Estimates, from a fitted model

Columns: ML-estimated bulk modulus B [GPa]; ML-estimated enthalpy of formation [eV/atom]; ML-estimated melting point T_m [kelvin]
ZrC₀.₈₆₁₃N₀.₀₀₈₇ 210, -1.06, 3421
TiFe₂Ge₂ 160, -0.39, 1468
orthorhombic Si₂Fe₅N₃ (space group Pbca) 180, -0.46, 1535
MoN2 330, -0.25, 1893
TiCd₂Se₄ 33, -0.83, 1105
Gd₂B₃ 110, -0.59, 2161
CoB₄ 240, -0.18, 1800
Nd0.6Sm0.4Zn5 79, -0.35, 1261
Sr₂CaNi₂(BiO₄)₂ 80, -2.05, 1614
K₃PtI₅ 12, -1.15, 740
AlLi₃O₃ 90, -2.68, 1558
Er4HfMo6O22 140, -2.79, 1712
PrTm₄Zr₄CoO₁₇ 170, -3.60, 2188
Pr2Si3Rh 100, -0.94, 1789
V₁₂Fe₃Co 190, -0.14, 1625
KLi4TaO5 78, -2.53, 1490
tetragonal BiPbS₂Br (space group I4/mmm) 36, -0.59, 958
Zr₂.₈₆N₃.₂O₀.₈ 220, -2.16, 2657
K3Cr2H9 15, -0.17, 669
Mg₂Mo₃N 170, -0.28, 1706
Ba₂HfSi₄O₁₂ 100, -3.38, 1908
LaCoSb₅ 76, -0.48, 1264
CuI₂ 18, -0.23, 649
TlAlTe₂ 23, -0.52, 1146
Ti14C5N9 280, -1.55, 3146
SbN 51, 0.20, 1033
SrLu2In2O7 160, -2.95, 2168
CrRePd₂O₆ 200, -1.43, 1541
trigonal Au₀.₇₈Pt₀.₂₂S₂ (space group P-3m1) 43, -0.13, 993
Cs₀.₈₅Rb₀.₁₅F 26, -2.87, 931
monoclinic LiYS₂ (space group P2₁/c) 50, -2.12, 1774
KLi2YbTiO5 100, -2.99, 1767